Estimated by a model fitted to DFT

3C-SiC (F-43m), Cu_i defect directly beside Sc on the Si sublattice; ML-estimated HSE06; binding energy (positive if they attract) (Sc_Si(0) + Cu_i(+1) → Sc_Si–Cu_i(+1)): 0.83 eV
Si-I, Cl_Si-Cu_i complex; ML-predicted HSE06; association energy for Cl_Si(+1) + Cu_i(+1) → Cl_Si–Cu_i(+2): 0.6 eV
litharge-type SnO, nearest-neighbour configuration of substitutional Li on the Sn site and Be occupying one Sn site; surrogate HSE06; binding energy with the Fermi level at the valence band's top: 0.22 eV
zinc-blende InP (F-43m), nearest-neighbor pair of Sr in place of one In atom and C replacing an In atom; ML-predicted HSE06; binding energy (positive if they attract) (Fermi level at the valence band's top): 0.77 eV
α-GaN, As on Ga's site next to interstitial Li; ML-HSE06; pair binding energy at total charge +1: 0.4 eV
fluorite CaF2, Ti-on-Ca substitution and one Na atom in place of a host Ca atom on neighbouring sites; surrogate HSE06; binding energy (positive if they attract) (Na_Ca(-1) + Ti_Ca(+2) → Na_Ca–Ti_Ca(+1)): 1.01 eV
hexagonal La2O3, complex of a Be atom occupying a La site and Y replacing a La atom; estimated HSE06; complex binding energy with E_F at the conduction band's bottom: 0.02 eV
monoclinic HfO2 (P21/c), 1NN complex of the S_O substitutional defect with interstitial Cr; ML-HSE06; binding energy at E_F = the conduction band's bottom: 0.57 eV